These calculated values have been blurred a little, so none is exact.

The segregation energy E_seg from the Al0.5Ga0.5As interior for the Al0.5Ga0.5As/GaAs(001) heterostructure with an interfacial As atom replaced by Se (0.78×10¹⁴ atoms/cm²), according to approximate DFT (r2SCAN), is about 0.0 eV.
Next is the Al0.5Ga0.5As/GaAs(001) heterostructure with an interfacial As atom replaced by C (0.78×10¹⁴ atoms/cm²), where approximate DFT (r2SCAN) puts the segregation energy E_seg from the GaAs interior at -0.3 eV.
Property: segregation energy E_seg from the GaN interior; system: interstitial Cu at the AlN/GaN(0001) interface (2.85×10¹⁴ atoms/cm²); approximate DFT (r2SCAN) value: about 0.31 eV.
For the Al0.5Ga0.5As/GaAs(001) heterostructure with an interfacial As atom replaced by Te (0.78×10¹⁴ atoms/cm²), the segregation energy E_seg from the GaAs interior at the approximate DFT (r2SCAN) level of theory is -0.01 eV.
In the case of As- or P-site Bi at the In0.5Al0.5As-on-InP(001) interface (1.43×10¹⁴ atoms/cm²), the segregation energy E_seg from the InP interior from approximate DFT (r2SCAN) is -0.04 eV.
With exchange and correlation described by approximate hybrid DFT (HSE06), the segregation energy E_seg from the In0.5Ga0.5As interior for Sc in place of Ga or In at the interface of In0.5Ga0.5As on InP(001) (1.43×10¹⁴ per cm²) is about -0.2 eV.
When Mg in place of Ge or Si at the interface of Si0.5Ge0.5 on Si(001) (1.69×10¹⁴ per cm²) (remark: the alloy is an ordered stand-in) is treated with approximate hybrid DFT (HSE06), the segregation energy E_seg from the Si0.5Ge0.5 interior is about 0.0 eV.
Q: What is the approximate hybrid DFT (HSE06) segregation energy E_seg from the AlN interior for Al- or Ga-site Be at the AlN-on-GaN(0001) interface (2.85×10¹⁴ atoms/cm²)? A: -0.05 eV.
The predicted segregation energy E_seg from the In0.5Ga0.5P interior for Ga- or In-site Si at the In0.5Ga0.5P-on-GaAs(001) interface (0.78×10¹⁴ atoms/cm²), using approximate DFT (r2SCAN), is about 0.11 eV.
Entry for interstitial sodium at the interface of germanium grown on (111)-oriented silicon (1.95×10¹⁴ atoms/cm²): approximate hybrid DFT (HSE06) E_seg (from bulk Si) = -0.2 eV.
In the approximate DFT (r2SCAN) description of the Si/Si0.75Ge0.25(001) heterostructure with Pb replacing an interfacial Ge or Si atom (1.66×10¹⁴ atoms/cm²) (remark: the alloy is an ordered stand-in), the segregation energy E_seg from the Si0.75Ge0.25 interior is 0.0 eV.
The short answer is that the approximate DFT (r2SCAN) segregation energy E_seg from the In0.25Ga0.75As interior for Ga- or In-site Mg at the In0.25Ga0.75As-on-GaAs(001) interface (0.78×10¹⁴ atoms/cm²) is about 0.08 eV.
If approximate hybrid DFT (HSE06) is used for F as an interstitial at the interface of Al0.25Ga0.75N on GaN(0001) (2.85×10¹⁴ per cm²), the resulting segregation energy E_seg from the GaN interior is -0.2 eV.
Evaluating the E_seg (from bulk Si) for interstitial O at the Si0.5Ge0.5/Si(111) interface (1.95×10¹⁴ atoms/cm²) (remark: the alloy is an ordered stand-in) with approximate hybrid DFT (HSE06) gives about -0.30 eV.
If approximate hybrid DFT (HSE06) is used for Bi substituting for Ge or Si at the Si0.5Ge0.5/Si(001) heterointerface (1.69×10¹⁴ atoms/cm²) (remark: the alloy is an ordered stand-in), the resulting E_seg (from bulk Si) is 0.02 eV.
Going by approximate DFT (r2SCAN), the segregation energy E_seg from the Al0.25Ga0.75As interior for the Al0.25Ga0.75As/GaAs(001) heterostructure with an interfacial As atom replaced by S (0.78×10¹⁴ atoms/cm²) should be 0.01 eV.
